Output of a DFT surrogate for known or invented materials (not first-principles results).

When CsBaLaMoO6 (space group F-43m) is calculated with ML-HSE06 hybrid DFT, the estimated band gap is 3.3 eV. When Zn4As2Te (space group Fd-3m) is calculated with ML-HSEsol, the estimated band gap is 0.5 eV. When SrPd2Au3 (space group F-43m) is calculated with ML-HSE06 hybrid DFT, the estimated band gap is 0.0 eV. When tetragonal H27C29BrCl4O3 (space group P-4) is calculated with ML-HSE06 hybrid DFT, the estimated band gap is 4.4 eV. When Cs2Ca(TeO3)2 (space group P-1) is calculated with ML-HSE06 hybrid DFT, the estimated band gap is 4.8 eV. When cubic Fr2LiTmCl6 (space group Fm-3m) is calculated with ML-HSE06 hybrid DFT (remark: 4f levels left out), the estimated band gap is 6.6 eV. When Hg3Ge10TeBr24Cl (space group P-1) is calculated with ML-HSE06 hybrid DFT, the estimated band gap is 1.5 eV. When monoclinic K4Ti4OCl12 (space group Cm) is calculated with ML-HSE06 hybrid DFT, the estimated band gap is 1.7 eV. When orthorhombic Mo9TeO30 (space group Pmma) is calculated with ML-GW (G0W0@r2SCAN), the estimated band gap is 2.4 eV. We ran ML-HSE06 hybrid DFT on tetragonal Ra3SiO5 (space group I4/mcm) and found that its estimated band gap is 4.5 eV. We ran ML-HSE06 hybrid DFT on trigonal RaSr2Se3 (space group P-3m1) and found that its estimated band gap is 2.9 eV. We ran ML-HSE06 hybrid DFT on monoclinic SrPd4P6 (space group C2/c) and found that its estimated band gap is 0.4 eV. We ran ML-HSE06 hybrid DFT on Ag4TeS5 (space group I4/m) and found that its estimated band gap is 0.0 eV. We ran ML-HSE06 hybrid DFT on TlCoTiS3 (space group P21/m) and found that its estimated band gap is 1.2 eV. We ran an ML model of an optimally tuned hybrid with spin-orbit coupling on monoclinic PtAu2O5 (space group P2_1) and found that its estimated band gap is 1.9 eV. When monoclinic S6H3O4N2Cl (space group C2/c) is calculated with ML-HSE06 hybrid DFT, the estimated band gap is 3.8 eV. When monoclinic PuZr5N4 (space group C2/m) is calculated with ML-HSE06 hybrid DFT, the estimated band gap is 0.0 eV. We ran ML-HSE06+D3 on tetragonal CsGaTe2 (space group I-42d) and found that its estimated band gap is 2.2 eV. When Na2Li3Fe5O10 (space group Pna21) is calculated with ML-HSE06 hybrid DFT, the estimated band gap is 4.1 eV. When cubic Be3C2 (space group Ia-3) is calculated with ML-DD-RSH-CAM with spin-orbit coupling, the estimated band gap is 1.5 eV. We ran ML-HSE06 hybrid DFT on rhombohedral Ga12O15N2 (space group R32) and found that its estimated band gap is 3.7 eV. We ran ML-HSE06 hybrid DFT on CsSeBrCl2 (space group P1) and found that its estimated band gap is 2.6 eV. When monoclinic MgThN2 (space group C2) is calculated with ML-HSE06 hybrid DFT, the estimated band gap is 2.4 eV. When monoclinic MgB2O4 (magnesium metaborate) (space group P2_1/c) is calculated with ML-evGW0, the estimated band gap is 10.4 eV. We ran ML-DD-r2SCANH with spin-orbit coupling on monoclinic TlHo3S5 (space group C2/m) (remark: 4f levels left out) and found that its estimated band gap is 3.0 eV. We ran ML-HSEsol on cubic PbMg24Mo7Te32 (space group P-43m) and found that its estimated band gap is 0.8 eV. When triclinic Li2ZnMn3O8 (space group P-1) is calculated with ML-HSE06 hybrid DFT, the estimated band gap is 3.2 eV. When hexagonal RbNiF3 (rubidium nickel fluoride) (space group P6_3/mmc) is calculated with ML-HSE06 hybrid DFT, the estimated band gap is 6.2 eV. We ran ML-HSE06 hybrid DFT on hexagonal InMgN (space group P6_3/mmc) and found that its estimated band gap is 0.0 eV. We ran ML-HSEsol on perovskite ErGaO3 (remark: 4f levels left out) and found that its estimated band gap is 5.9 eV. When orthorhombic Y3GdSe2 (space group Immm) is calculated with ML-HSE06 hybrid DFT, the estimated band gap is 0.0 eV. We ran ML-HSE06 hybrid DFT on trigonal ZnReBr6 (space group P-31c) and found that its estimated band gap is 2.6 eV.